At the ML-r²SCAN+rVV10 level, amorphous Y45Ge38Hf17 oxide (remark: a learned potential made the glass) shows a formation energy E_f of -3.03 eV per atom.